Ag3Nb2O9Sb (space group Fd-3m) by ML-DFT (r2SCAN) => vibrational free energy (298 K) 17 meV/atom
As7La11N2Sb3 (space group C2/m) by ML-DFT (r2SCAN) => vibrational free energy (298 K) -43 meV/atom
SnSbSe2F (space group P4/nmm) by ML-r²SCAN+rVV10 => vibrational free energy (298 K) -47 meV/atom
Ca4Sb2SO12 (space group P-1) by ML-DFT (r2SCAN) => vibrational free energy (298 K) 49 meV/atom
Ge2NaNi (space group Cmcm) by ML-DFT (r2SCAN) => vibrational free energy (298 K) -25 meV/atom
CCa2Cl2N2 (space group C2/m) by ML-DFT (r2SCAN) => vibrational free energy (298 K) 37 meV/atom
Ga2Hg2S4Se3V (space group P-1) by ML-DFT (r2SCAN) => vibrational free energy (298 K) -31 meV/atom
Cl6Mn4O (space group P63mc) by ML-r²SCAN+rVV10 => vibrational free energy (298 K) -17 meV/atom
CoInF3 (space group C2/m) by ML-r²SCAN+rVV10 => vibrational free energy (298 K) -10 meV/atom
AlBaFGe (space group P4/nmm) by ML-DFT (r2SCAN) => vibrational free energy (298 K) -18 meV/atom
ErMnO4Zn (space group Imma) by ML-DFT (r2SCAN) => vibrational free energy (298 K) 32 meV/atom
Nd2O2Te (space group C2/c) by ML-r²SCAN+rVV10 => vibrational free energy (298 K) -7 meV/atom